Learned estimates of DFT results for real and hypothetical materials (not simulated directly).

ML-DFT (r2SCAN) run on Al2TiPt8 (Immm) finished: estimated bandgap energy = 0.0 eV
ML-DFT (r2SCAN) run on Al3SSe3 (I4132) finished: modulus of elasticity in shear = 40 GPa
ML-DFT (r2SCAN) run on calcium pyrotantalate (Fdd2), one calcium and one tantalum atom with their lattice sites swapped, charge: 0 finished: energy cost of swapping two nearby atoms = 2.4 eV
ML-hybrid DFT (HSE06) run on SnGe3Sb2F10 (Immm) finished: estimated bandgap energy = 2.8 eV
ML-r²SCAN+rVV10 run on C9H7NO4Zn (C2/c) finished: E_form = -0.5 eV per atom
ML-r²SCAN+rVV10 run on K3Sc3HfS8 (R-3m), temperature: 300 finished: isotopically pure average lattice thermal conductivity at room temperature (r2SCAN, BTE) = 3.1 W/(m·K)
an ML model of a dielectric-dependent hybrid + spin-orbit coupling run on KTaO3/LaSc0.75Al0.25O3 heterojunction (substrate: SrTiO3(001)) (remark: this method failed a lab check) finished: valence band offset Ev(first layer) − Ev(second layer) = -0.3 eV
ML-r²SCAN+rVV10 run on SnK2Se3 (P-1), 300 K finished: κL (isotopically pure) = 0.6 W/(m·K)
ML-r²SCAN+rVV10 run on Cd (0001)–ML SnSe2 interface finished: unrelaxed work of adhesion = 0.7 J m⁻²
ML-DFT (r2SCAN) run on Nb3Mg/a-ZrO2 interface (remark: a learned potential made the glass; this method failed a lab check) finished: effective metal work function = 3.6 eV
ML-r²SCAN with hybrid band edges run on a-N0.9La0.1O2.4 on top of GaAs (remark: a learned potential made the glass; this method failed a lab check) finished: conduction band offset Ec(insulator) − Ec(semiconductor) = 2.3 eV
ML-r²SCAN+rVV10 run on amorphous 41.5MgO·17La2O3·32.7SrO·8.8B2O3 (remark: a learned potential made the glass) finished: density = 4.6 g/cm³
ML-HSE06 + spin-orbit coupling run on GaSb0.9375As0.0625/Ga0.8125In0.1875P heterojunction (substrate: InP(110)) (remark: this method failed a lab check) finished: conduction band offset Ec(second layer) − Ec(first layer) = -0.3 eV
ML-r²SCAN+rVV10 run on As2TeO6 (2L) (remark: this method failed a lab check) finished: separation work = 0.42 J m⁻²
ML-DFT (r2SCAN) run on crystalline TaYN2/a-HfO2 interface (remark: a learned potential made the glass; this method failed a lab check) finished: effective metal work function = 3.7 eV
ML-DFT (r2SCAN) run on amorphous Ta54Si40La6 oxynitride with 37% N (remark: a learned potential made the glass) finished: estimated electronic gap counting tail states = 2.5 eV
ML-DFT (r2SCAN) run on amorphous 37.9Bi2O3·62.1ZrO2 (remark: a learned potential made the glass) finished: low-frequency dielectric constant = 25
an ML model of the study of a defect (r²SCAN+rVV10, against HSE06's band edges, with one trapped carrier's self-interaction removed) run on Be2CdMg2Te5 (Cc), tellurium-site germanium (Ge_Te) (remark: further charges may be stable) finished: formation energy of the defect with the Fermi level at mid-gap, under growth conditions that favour it = 1.9 eV
ML-DFT (r2SCAN) run on TaLi6S4Br3 (R3) finished: modulus of elasticity in shear = 9 GPa
ML-DFT (r2SCAN) run on Ca3Sc3IrNb2 (P-62m) finished: estimated bandgap energy = 0.0 eV
ML-r²SCAN+rVV10 run on SnK2Te5 (I4/mcm) finished: isotopically pure average lattice thermal conductivity at room temperature (r2SCAN, BTE) = 0.7 W/(m·K)
ML-hybrid DFT (HSE06) run on HgCa2H2Se2 (I4/mmm) finished: estimated bandgap energy = 1.7 eV
ML-DFT (r2SCAN) run on AlNaPo2 (I-42d) finished: compression modulus = 22 GPa
ML-HSE06 + spin-orbit coupling run on Ge0.96875Si0.03125/AlSb0.0625P0.9375 heterojunction (substrate: GaAs(001)) (remark: this method failed a lab check) finished: valence band offset Ev(first layer) − Ev(second layer) = 1.3 eV
ML-DFT (r2SCAN) run on ZrMg3Sc4 (P4/mmm) finished: modulus of elasticity in shear = 31 GPa
ML-r²SCAN with HSE06's shift run on amorphous 88.3SiO2·6.7La2O3·5P2O5 (remark: a learned potential made the glass; this method failed a lab check) finished: estimated Tauc gap = 6.7 eV
ML-DFT (r2SCAN) run on ScCo/GaN (0001) interface finished: γ_int = 0.8 J m⁻²
ML-DFT (r2SCAN) run on InAl3P4 (P-43m), Al and In on each other's sites, charge: 0 finished: energy cost of swapping two nearby atoms = -0.1 eV
ML-DFT (r2SCAN) run on Au3GdO6 (P63mc), one gold and one gadolinium atom with their lattice sites swapped, charge: 0 finished: energy cost of swapping two nearby atoms = 3.0 eV
ML-DFT (r2SCAN) run on YLiP2O7 (P-3) finished: compression modulus = 49 GPa
ML-r²SCAN+rVV10 run on La5BiAs4 (Immm) finished: E_form = -1.7 eV per atom
ML-DD-RSH-CAM run on selenium (P3121), substitutional nitrogen atom (N_Se) (remark: further charges may be stable) finished: transition level ε(0/-) measured from the VBM = 0.7 eV